Estimates, from a fitted model

Table. ML-estimated electron affinity [electron volts].
RbNa2As: 1.64
SbI5: 4.31
zinc copper sulfide ZnCuS2: 4.51
lithium potassium arsenide LiK2As: 1.67
BaFe2SnS4: 3.69
PdS0.08Se1.92: 4.72
Hg6Se4N3Cl13: 3.91
P31 ZnAg2GeS4: 4.33
As2Se5: 4.05
P2Pd2Pb3S12: 4.15
Sb2Te1.2Se1.8: 4.45
NdAgO2: 1.99
strontium manganese tin oxide SrMn2SnO4: 2.52
zinc tin nitride Zn1.5Sn0.5N2: 4.33
CCl3H6NTi: 3.84
Pm-3m SnH6Br3NO: 3.11